All values below are estimates from a machine-learned model of what the named method would give, not calculations or measurements. Some random noise has been added.

Here the relaxed interfacial work of separation for an overlayer of Nb(110) on Ta-ended CuAl2-type Ta2B(001) with S at a dose of 9.0e14 cm^-2 at the buried interface (remark: not checked against measurements) is given by estimated r2SCAN as about 2.4 J/m2.
Result for a film of Sr(111) on V2C(111) (ζ-Fe2N structure) with 9.0 atoms/nm² of Cl at the interface (remark: not checked against measurements), estimated r2SCAN level, relaxed work of separation (impurity left on the energetically preferred surface): 0.7 J/m².
Using estimated r2SCAN, we find that the relaxed adhesion energy (work per area to split the interface, minimized over which surface keeps the impurity) for NiSi(011) (MnP structure) covered first with Ti at 1.86 monolayer coverage and then with Bi(0001) (remark: not checked against measurements) is 2.1 J/m2.
Estimated r2SCAN+rVV10 | the Pt(111)/WO3(001) (monoclinic tungsten trioxide structure) stack with 1.2e15 atoms/cm² of S between the layers (remark: this method failed a lab check: a work of adhesion's change between two substrates) | work of adhesion (energy per area to part the interface into relaxed surfaces, leaving the impurity where the energy is lower) | 0.6 J/m²
According to estimated r2SCAN+rVV10, the relaxed interfacial work of separation for Ag(111) on B-ended W2B(001) (CuAl2 structure) with C at 1/2 monolayer coverage where the two meet (remark: this method has passed no lab check, and failed one on pairs that react) equals about 1.6 J/m2.
Note on the Cu3Au(111)/rutile-type IrO2(110) interface with 5.8 C atoms per square nanometre (remark: not checked against measurements): work of adhesion (energy per area to part the interface into relaxed surfaces, leaving the impurity where the energy is lower) with estimated r2SCAN is 1.44 J/m².
Estimated r2SCAN puts the relaxed work of separation (cost per unit area of detaching the film, with the impurity on the more favourable face) for Bi(0001) in contact with MgB-ended aluminium diboride-type MgB2(10-14) across an interface containing a sheet density of 2.9e14 B atoms per cm² (remark: not checked against measurements) at 1.0 J/m2.
